Properties predicted by machine learning for materials that may not exist (not first-principles results)

monoclinic Ca₂La₃Y₅Al₅ (P2₁/m) by ML-r2SCAN → ρλ product along the best axis 39.6 ×10⁻¹⁶ Ω m²
tetragonal SrAgClGe₂ (I-4m2) by ML-r2SCAN → absorptive part ε2 of the interband dielectric function averaged from 800 to 2500 nm 11.8